Values estimated by a neural network for possibly hypothetical materials (not simulated directly).

formula & symmetry & case & method & remark & result \\
\hline
SrLiAlSe3 & P21/m & - & ML-r2SCAN & - & mean electron mass 0.5 m_e \\
Mg1 Si1 & Pmma, orthorhombic & (001) facet & ML-r2SCAN & - & work function 3.7 eV \\
Ba2 F1 In1 S3 & P4/nmm, tetragonal & (001) facet, from the bulk band edges & ML-HSE06 & - & ionization energy 5.2 eV \\
film of PtSb on diamond(111) & - & - & ML-r2SCAN & - & interface energy 3.8 J/m² \\
film of Pnnm InS(101) on I4/mmm Sr$_3$Ti$_2$O$_7$(001) & - & - & ML-r2SCAN+rVV10 with HSE06 band edges & - & valence offset (film less substrate) 1.7 eV \\
O3 Pt1 Ti1 & P2$_1$/m, monoclinic & - & ML-HSE06+D3 & - & predicted band gap 2.0 eV \\
Al1 Au1 La1 Mg1 & Cmc2$_1$, orthorhombic & - & ML-r2SCAN & - & bulk modulus 67 GPa \\
Bi1 Co1 O6 S1 & P-1, triclinic & - & ML-HSE06 & - & electronic permittivity 4.8 \\
Ge1 Li16 Ni1 O24 Ru3 Si3 & C2/c, monoclinic & temperature: 300 K & ML-r2SCAN+U & - & isotopically pure lattice thermal conductivity 4 W/(m K) \\
C$_{13}$H$_7$F$_4$N & P2$_1$, monoclinic & - & ML-HSE06 & - & predicted band gap 4.0 eV \\
As3 B13 & P1, triclinic & - & ML-r2SCAN+rVV10 & - & energy of formation -0.1 eV/atom \\
film of LaNi$_3$ on Ge(100) & - & - & ML-r2SCAN with HSE06 band edges & this method failed a lab check & electron barrier 0.3 eV \\